Machine-learning estimates, not calculations

{"compound": "anti-CdI2-structured Nb₂C(0001)/Bi(0001) interface", "method": "ML-predicted r²SCAN+rVV10", "remark": "this method has passed no lab check, and failed one on pairs that react", "ideal work of separation (W_sep) [J/m^2]": 2.14}
{"compound": "orthorhombic HfSi(110) on orthorhombic ZrPtGe(001)", "method": "ML-predicted r²SCAN+rVV10", "separation work [J/m^2]": 2.85}
{"compound": "cubic LuPd(100) on trigonal MgAl₂C₂(10-11)", "method": "ML-predicted r²SCAN+rVV10", "remark": "this method failed a lab check: work of separation", "separation work [J/m^2]": 2.42}
{"compound": "hexagonal Dy(0001) on α-Ti₃SiC₂(10-12)", "method": "ML-predicted r²SCAN+rVV10", "separation work [J/m^2]": 3.12}
{"compound": "tetragonal V₈N(100) on cubic SnTe(100)", "method": "ML-predicted r²SCAN+rVV10", "remark": "this method failed a lab check: work of separation", "separation work [J/m^2]": 2.78}
{"compound": "tetragonal Nb₅Se₄(110) on orthorhombic ScGe(111)", "method": "ML-predicted r²SCAN+rVV10", "separation work [J/m^2]": 1.29}
{"compound": "Fd-3m LaRu2(100) on F-43m ZnTe(100)", "method": "ML-predicted r²SCAN+rVV10", "remark": "this method failed a lab check: work of separation", "separation work [J/m^2]": 1.85}
{"compound": "hexagonal TaB₂(10-11) on rock-salt LaBi(100)", "method": "ML-predicted r²SCAN+rVV10", "separation work [J/m^2]": 1.52}
{"compound": "cubic Cs₂GeF₆(111) on cubic CaTe(100)", "method": "ML-predicted r²SCAN+rVV10", "separation work [J/m^2]": 0.16}
{"compound": "tetragonal Ni₂B(110) on orthorhombic V₃B₄(112)", "method": "ML-predicted r²SCAN+rVV10", "separation work [J/m^2]": 5.03}
{"compound": "Pb-ended tetragonal perovskite-structured PbTiO₃(100)/W(110) interface", "method": "ML-predicted r²SCAN+rVV10", "remark": "this method failed a lab check: a work of adhesion's change between two substrates", "ideal work of separation (W_sep) [J/m^2]": 1.29}
{"compound": "Fm-3m InTe(110) on Fd-3m LaPt2(110)", "method": "ML-predicted r²SCAN+rVV10", "separation work [J/m^2]": 1.98}